Estimates for ideal, clean interfaces

Within ML-estimated r2SCAN+rVV10, tetragonal Nb5Te4(110) on hexagonal Ti5Si3(10-10) is found to have a work of separation of 2.43 J m-2. Within ML-estimated r2SCAN+rVV10, tetragonal NbPd3(112) on orthorhombic NdGaO3(110) (remark: this method failed a lab check: work of separation) is found to have a work of separation of 2.17 J m-2. fcc Rh(100) on cubic GaSb(100) was studied in ML-estimated r2SCAN+rVV10 (remark: this method failed a lab check: work of separation), where its work of separation equals 3.28 J m-2. Within ML-estimated r2SCAN+rVV10, bcc Ta(110) on rhombohedral RbLaSe2(0001) (remark: this method failed a lab check: work of separation) is found to have a work of separation of 0.29 J m-2. trigonal V6C5(0001) on hexagonal WSe2(0001) was studied in ML-estimated r2SCAN+rVV10 (remark: this method failed a lab check: work of separation), where its work of separation equals 0.35 J m-2. Within ML-estimated r2SCAN+rVV10, TiSi2(001) [Fddd] on hexagonal AgCoO2(0001) (remark: this method failed a lab check: work of separation) is found to have a work of separation of 2.32 J m-2. Within ML-estimated r2SCAN+rVV10, tetragonal Nb3B2(110) on trigonal Ti3O(0001) is found to have a work of separation of 5.57 J m-2. Within ML-estimated r2SCAN+rVV10, tetragonal CuAu(110) on cubic Ca(100) is found to have a work of separation of 2.33 J m-2. tetragonal Cu2S(100) on tetragonal ZnSnP2(110) was studied in ML-estimated r2SCAN+rVV10, where its work of separation equals 0.91 J m-2. P-3m1 Ti2O(0001) on Pbcn W2C(010) was studied in ML-estimated r2SCAN+rVV10, where its work of separation equals 5.6 J m-2. Within ML-estimated r2SCAN+rVV10, Pm-3m Pd3Sn(111) on Pm-3m NdB6(111) is found to have a work of separation of 2.5 J m-2. CeO2(111) with an Ag(111) overlayer was studied in ML-estimated r2SCAN+rVV10 (remark: this method failed a lab check: a work of adhesion's change between two substrates), where its work of separation equals 0.9 J m-2. orthorhombic NiGe(001) on tetragonal NaMgAs(101) was studied in ML-estimated r2SCAN+rVV10 (remark: this method failed a lab check: work of separation), where its work of separation equals 0.99 J m-2. Within ML-estimated r2SCAN+rVV10, Im-3m Ta(111) on R-3m RbLaO2(10-14) (remark: this method failed a lab check: work of separation) is found to have a work of separation of 1.64 J m-2. Within ML-estimated r2SCAN+rVV10, γ′-Cu3Al(021) on hexagonal Re(10-11) is found to have a work of separation of 4.29 J m-2. Within ML-estimated r2SCAN+rVV10, hexagonal LaCu2(10-11) on orthorhombic TiSi(001) is found to have a work of separation of 2.38 J m-2. P212121 KAs(001) on Fm-3m RbCl(100) was studied in ML-estimated r2SCAN+rVV10, where its work of separation equals 0.33 J m-2. Within ML-estimated r2SCAN+rVV10, WB(112) with a CuAu(101) overlayer (remark: this method has passed no lab check, and failed one on pairs that react) is found to have a work of separation of 3 J m-2. cubic YPd3(100) on cubic CdS(110) was studied in ML-estimated r2SCAN+rVV10 (remark: this method failed a lab check: work of separation), where its work of separation equals 1.84 J m-2. P63/mmc Tm(0001) on P63/mmc PtSn(10-10) was studied in ML-estimated r2SCAN+rVV10, where its work of separation equals 3.21 J m-2. CsCl-type NdCd(110) on CsCl-type TmTl(111) was studied in ML-estimated r2SCAN+rVV10, where its work of separation equals 1.81 J m-2. Within ML-estimated r2SCAN+rVV10, P-6m2 MoP(0001) on Imm2 SrSi6N8(110) (remark: this method failed a lab check: work of separation) is found to have a work of separation of 3.86 J m-2. Within ML-estimated r2SCAN+rVV10, L12 NbRh3(100) on L10 NbIr(100) is found to have a work of separation of 4.96 J m-2. cubic YZn(110) on hexagonal PdTe(0001) was studied in ML-estimated r2SCAN+rVV10, where its work of separation equals 2.87 J m-2.